These calculated values have been blurred a little, so none is exact

{"compound": "HfZrO4", "space_group": "Pc", "system": "F on O's site next to a vacancy of Hf, an ordered alloy", "method": "approximate hybrid DFT (HSE06)", "remark": "the host may rearrange around F_O–v_Hf(0); F_O–v_Hf can rearrange into a lower defect; the host may rearrange around v_Hf(-1); v_Hf can rearrange into a lower defect", "binding energy (positive if they attract) (F_O(+1) + v_Hf(-1) → F_O–v_Hf(0)) [eV]": 0.79}
{"compound": "GaSb (gallium antimonide)", "system": "Si-for-Sb substitution complexed with the Sb vacancy", "method": "approximate hybrid DFT (HSE06)", "remark": "Si_Sb–v_Sb can rearrange into a lower defect; v_Sb can rearrange into a lower defect", "binding energy (positive if they attract) (Fermi level at mid-gap) [eV]": 0.08}
{"compound": "InGaZnO4", "space_group": "P2/m", "system": "Mg on Zn's site next to W on In's site, an ordered alloy", "method": "approximate hybrid DFT (HSE06)", "remark": "Mg_Zn–W_In(+3) may not be converged; W_In(+3) may not be converged", "binding energy (positive if they attract) (Fermi level at the valence band's top) [eV]": 0.19}
{"compound": "ZnTe", "space_group": "F-43m", "system": "N on Te's site next to N on Te's site", "method": "approximate hybrid DFT (HSE06)", "remark": "a lower state of N_Te–N_Te(-1) may be missing", "binding energy (positive if they attract) (between neutral defects) [eV]": 0.07}
{"compound": "m-hafnium oxide", "system": "Ba-for-Hf substitution complexed with a W-for-Hf substitution", "method": "approximate hybrid DFT (HSE06)", "remark": "the host may rearrange around Ba_Hf–W_Hf(+3); the host may rearrange around Ba_Hf(+1); a lower state of Ba_Hf(+1) may be missing", "binding energy (positive if they attract) (Ba_Hf(+1) + W_Hf(+2) → Ba_Hf–W_Hf(+3)) [eV]": -1.08}
{"compound": "GaAs (gallium arsenide)", "system": "B-for-Ga substitution complexed with a Mg-for-Ga substitution", "method": "approximate hybrid DFT (HSE06)", "binding energy (positive if they attract) (between neutral defects) [eV]": -0.05}
{"compound": "wurtzite GaN", "space_group": "P63mc", "system": "As on N's site next to Be on Ga's site", "method": "approximate hybrid DFT (HSE06)", "remark": "As_N–Be_Ga can rearrange into a lower defect", "binding energy (positive if they attract) (As_N(0) + Be_Ga(0) → As_N–Be_Ga(0)) [eV]": 1.76}
{"compound": "4H-silicon carbide", "system": "N-for-C substitution complexed with N at an interstitial site", "method": "approximate hybrid DFT (HSE06)", "remark": "N_i can rearrange into a lower defect", "binding energy (positive if they attract) (between neutral defects) [eV]": 2.39}
{"compound": "diamond-cubic Ge", "space_group": "Fd-3m", "system": "Ga on Ge's site next to S on Ge's site", "method": "approximate hybrid DFT (HSE06)", "binding energy (positive if they attract) (Fermi level at the conduction band's bottom) [eV]": 0.31}
{"compound": "wurtzite AlN", "space_group": "P63mc", "system": "Hf on Al's site next to interstitial N", "method": "approximate hybrid DFT (HSE06)", "binding energy (positive if they attract) (Hf_Al(+1) + N_i(-3) → Hf_Al–N_i(-2)) [eV]": 3.18}
{"compound": "Si (silicon)", "system": "substitutional In impurity complexed with a substitutional Pt impurity", "method": "approximate hybrid DFT (HSE06)", "binding energy (positive if they attract) (between neutral defects) [eV]": 1.73}
{"compound": "Si₂N₂O (disilicon dinitride oxide)", "space_group": "Cmc2₁", "system": "Al-for-Si substitution complexed with the O vacancy", "method": "approximate hybrid DFT (HSE06)", "binding energy (positive if they attract) (Al_Si(-1) + v_O(+2) → Al_Si–v_O(+1)) [eV]": 1.93}